| compound | space group | theory | average elastic wave velocity vm [km s⁻¹] |
|---|---|---|---|
| hexagonal HfTeS | P6₃mc | ML-r²SCAN+rVV10 | 1.9 |
| rhombohedral BaSr₂Mg₂In₂ | R-3m | ML-r²SCAN | 2.3 |
| MnFeGe4 | I41/amd | ML-r²SCAN | 3.2 |
| tetragonal Y₅Mn₇BiSb₄ | I4/m | ML-r²SCAN | 2.7 |
| tetragonal ordered AlSb₀.₇₅As₀.₂₅ | I-42m | ML-r²SCAN+rVV10 | 3.2 |
| Al2Pt2Zn3 | C2/m | ML-r²SCAN | 2.6 |
| cubic Ca₃Rh₄Ge₄ | I-43m | ML-r²SCAN | 2.9 |
| tetragonal Ca₃MnTe₄ | P4/mmm | ML-r²SCAN+rVV10 | 2.7 |
| rhombohedral Ba₂Sr₂Ru₃O₁₁ | R-3m | ML-r²SCAN | 3.7 |
| tetragonal Ba₂IrAuC | P4/mmm | ML-r²SCAN+rVV10 | 2.1 |
| La3Ti10Mn3Nb4Rh5 | P4/nmm | ML-r²SCAN | 2.7 |
| orthorhombic Ti₂PtIrTe₂ | Pmmm | ML-r²SCAN | 2.1 |
| orthorhombic CaYGe₂ | Amm2 | ML-r²SCAN | 3.5 |
| tetragonal sodium hydrogen difluoride | I4/mcm | ML-r²SCAN | 3.4 |
| orthorhombic LiAg₄Ge₂ | Cmmm | ML-r²SCAN | 1.9 |
| Mn2TiMoO6 | P1 | ML-r²SCAN+U | 4.1 |